Estimates for ideal, clean interfaces

La2O2S (0001)/Ba2CaWO6 (101) interface; ML-predicted r2SCAN+rVV10; work of separation 0.92 J m-2
P63/mmc Ti2GaN(0001) on Pnnm CuSe2(101); ML-predicted r2SCAN+rVV10; work of separation 4.38 J m-2
Fm-3m Pb(111) on Pnma PtSi(011); ML-predicted r2SCAN+rVV10; work of separation 1.46 J m-2
MoB2 (10-14)/Ir (111) interface; ML-predicted r2SCAN+rVV10; work of separation 4.24 J m-2
CaO (100)/CaSO4 (001) interface; ML-predicted r2SCAN+rVV10; work of separation 0.37 J m-2
Cu3Au (110)/LaPt2 (100) interface; ML-predicted r2SCAN+rVV10; work of separation 2.87 J m-2
P-6m2 TaN(10-11) on Im-3m Li(110); ML-predicted r2SCAN+rVV10; work of separation 1.99 J m-2
Au (110)/Ta3Al2C (100) interface; ML-predicted r2SCAN+rVV10; work of separation 3.68 J m-2
Rh (111)/SrPd5 (10-10) interface; ML-predicted r2SCAN+rVV10; work of separation 3.44 J m-2
Nb (110)/ScAs (100) interface; ML-predicted r2SCAN+rVV10; work of separation 2.92 J m-2
Fm-3m ScS(100) on Pm-3m SrMnO3(110); ML-predicted r2SCAN+rVV10 (remark: this method failed a lab check: work of separation); work of separation 2.04 J m-2
NiSi (001)/Mo (100) interface; ML-predicted r2SCAN+rVV10; work of separation 4.75 J m-2
YCuS2 (101)/Sm2O2Se (01-11) interface; ML-predicted r2SCAN+rVV10; work of separation 0.85 J m-2
Rb2PtS2 (001)/hexagonal CdSe (11-20) interface; ML-predicted r2SCAN+rVV10; work of separation 0.33 J m-2
IrO2 (100)/Fe (100) interface; ML-predicted r2SCAN+rVV10; work of separation 3.65 J m-2
I4/mmm WSi2(001) on Fm-3m HgPo(110); ML-predicted r2SCAN+rVV10; work of separation 1.64 J m-2
ZnCN2 (110)/RuAs2 (001) interface; ML-predicted r2SCAN+rVV10; work of separation 0.9 J m-2
TiC (110) (rock salt structure) with a Be (0001) overlayer; ML-predicted r2SCAN+rVV10 (remark: this method has passed no lab check, and failed one on pairs that react); work of separation 4.54 J m-2
Cu (100)/Pb (100) interface; ML-predicted r2SCAN+rVV10; work of separation 1.96 J m-2
MgSiN2 (100) (β-NaFeO2 structure) with a Sb (0001) overlayer; ML-predicted r2SCAN+rVV10 (remark: this method failed its lab check); work of separation 0.77 J m-2
Mg (0001)/BeTe (111)B interface; ML-predicted r2SCAN+rVV10 (remark: this method failed a lab check: work of separation); work of separation 0.58 J m-2
LuN (100)/AlAs (110) interface; ML-predicted r2SCAN+rVV10; work of separation 0.79 J m-2
WC (10-11)/Zr2Se (010) interface; ML-predicted r2SCAN+rVV10; work of separation 3.71 J m-2
MoP (10-11)/Na2HgO2 (001) interface; ML-predicted r2SCAN+rVV10 (remark: this method failed a lab check: work of separation); work of separation 1.42 J m-2
BaSe (100)/cubic GeTe (100) interface; ML-predicted r2SCAN+rVV10; work of separation 0.43 J m-2
Hf2Ge (101)/Zr (0001) interface; ML-predicted r2SCAN+rVV10; work of separation 3.47 J m-2
Pm-3m AuZn(110) on Pbcn FeAl3Si2(001); ML-predicted r2SCAN+rVV10; work of separation 2.78 J m-2
Ta2Se (001)/CoO (100) interface; ML-predicted r2SCAN+rVV10 (remark: this method failed a lab check: work of separation); work of separation 0.78 J m-2
TaSb2 (10-1)/ZnV2O6 (001) interface; ML-predicted r2SCAN+rVV10 (remark: this method failed a lab check: work of separation); work of separation 0.56 J m-2
Ba3SnO (110)/hexagonal GaN (11-20) interface; ML-predicted r2SCAN+rVV10 (remark: this method failed a lab check: work of separation); work of separation 1.09 J m-2
Fm-3m TiC(100) on Cmcm TiSi2(010); ML-predicted r2SCAN+rVV10; work of separation 3.01 J m-2
NdCd (100)/cubic C (100) interface; ML-predicted r2SCAN+rVV10 (remark: this method failed a lab check: work of separation); work of separation 4.53 J m-2